Estimates, from a fitted model

# ML-estimated lattice thermal conductivity [W/m·K]; ML-estimated highest optical mode frequency [cm⁻¹]; ML-estimated Debye temperature [K]; ML-estimated formation energy [eV/atom]
Ir₂₃C₆: 21.6 460 380 0.00
SmAsSe: 3.35 220 280 -1.61
Ca₀.₆₅₈Yb₀.₂₈₂Fe₄Sb₁₂.₀₇: 1.31 260 290 -0.18
Cu₁.₀₆Mn₀.₉₃₁Ru₀.₀₄₉As₀.₉₆: 2.31 240 270 -0.20
PrSbSc: 4.33 210 260 -1.04
Cu₀.₀₁Bi₀.₄Sb₁.₆Te₂S: 0.70 210 180 -0.18
MgPPd: 2.53 370 290 -0.72
GeMoRu₂: 6.6 260 430 -0.25
ScGaGe: 6.3 270 370 -0.64
TiTeS: 3.72 360 230 -1.13
Sr₂CaBi₂: 1.15 160 180 -1.01
Sr₂Cu₃EuSe₇: 1.10 240 210 -1.13
ordered Na₁.₅Li₀.₅Ge: 0.88 360 280 -0.23
ordered Li₂Te₀.₅S₀.₅: 4.60 400 370 -1.36
SrBe2As2: 10.6 510 390 -0.74
Nb0.81CoP0.01Sb0.99: 4.39 290 380 -0.37
Sn4OTe3: 1.09 270 180 -0.51
SrPGe (P4/nmm, No. 129): 3.17 360 300 -0.80
CrGaTe₃: 1.97 280 190 -0.43
EuCu₄Sn₈: 1.46 200 230 -0.24
In₂Sb₃O₂: 1.85 450 190 -0.81
Ba₀.₀₂Sr₀.₉₈Se: 8.8 150 260 -2.34
B₂SbPb: 15.9 810 250 0.21
ZrZnAl₄: 5.7 350 480 -0.38
FeNaSe₂: 1.64 270 190 -0.73
CaCd₂Bi₂ (P3̄m1, No. 164): 1.05 140 160 -0.39
RbNd₂Tl₃Te₅ (Cmcm, No. 63): 0.58 150 130 -1.05
LiZn₂P₂: 3.79 370 420 -0.54
Hf₁.₈₅Fe₃.₁₅P: 10.2 400 390 -0.60
Sb₆PdI: 1.04 180 170 -0.18
Cu0.01Bi2S2.9Se0.1 (Pnma): 0.90 300 190 -0.30
Eu₃SiSb₄SeS₁₀: 0.80 450 220 -1.07